# Predictions of a model fitted to DFT for possibly hypothetical materials

Calculations on melt-quenched amorphous Si:H (12 at.% H, ρ = 1.944 g/cm³) with ML-r2SCAN+rVV10 (remark: a learned potential made the glass) yield an elastic modulus of 82 GPa. Calculations on amorphous Ga40S54Te6 with ML-r2SCAN+rVV10 (remark: a learned potential made the glass) yield an elastic modulus of 42.2 GPa. Calculations on a-Ti-Ni (42 at.% Ni, balance Ti) with ML-DFT (r2SCAN) (remark: a learned potential made the glass; the modulus is about 15% above a fully relaxed glass's) yield an elastic modulus of 105 GPa. Calculations on amorphous W55Zr45 oxide with ML-r2SCAN+rVV10 (remark: a learned potential made the glass) yield an elastic modulus of 59 GPa. With ML-r2SCAN+rVV10, we obtain for melt-quenched amorphous bismuth tellurium tungsten oxide (Bi₀.₅₁Te₀.₃₈W₀.₁₁O₁.₈₅₅) (remark: a learned potential made the glass) an elastic modulus of 42.5 GPa. Calculations on a-Co-Zr (21 at.% Zr, balance Co) with ML-DFT (r2SCAN) (remark: a learned potential made the glass; the modulus is about 15% above a fully relaxed glass's) yield an elastic modulus of 135 GPa. Calculations on melt-quenched amorphous N-C-Fe (30 at.% C and 29 at.% Fe, balance N, ρ = 2.402 g/cm³) with ML-r2SCAN+rVV10 (remark: a learned potential made the glass) yield an elastic modulus of 171 GPa. With ML-r2SCAN+rVV10, we obtain for melt-quenched amorphous Se-S-As-Si (23 at.% S, 13 at.% As and 4 at.% Si, balance Se) (remark: a learned potential made the glass) an elastic modulus of 11.6 GPa. With ML-r2SCAN+rVV10, we obtain for melt-quenched amorphous (Nb₀.₅₂Ta₀.₄₈)₂O₅ (remark: a learned potential made the glass) an elastic modulus of 75 GPa. Calculations on melt-quenched amorphous Se-Ge-Te (38 at.% Ge and 5 at.% Te, balance Se) with ML-r2SCAN+rVV10 (remark: a learned potential made the glass) yield an elastic modulus of 20.1 GPa. Calculations on amorphous Hf54Al36Ti10 oxide with ML-r2SCAN+rVV10 (remark: a learned potential made the glass) yield an elastic modulus of 151 GPa. Calculations on amorphous Zn85P8Sb7 oxide with ML-r2SCAN+rVV10 (remark: a learned potential made the glass) yield an elastic modulus of 89 GPa.